These calculated values have been blurred a little, so none is exact

When a tungsten-on-hafnium substitution next to a lanthanum-on-hafnium substitution in monoclinic HfO₂ (space group P2₁/c, #14) is calculated with approximate hybrid DFT (HSE06) (remark: some electrons of La_Hf–W_Hf(-4) may be the host's own), the charge-state transition level (2-/4-) referenced to the VBM is 5.31 eV.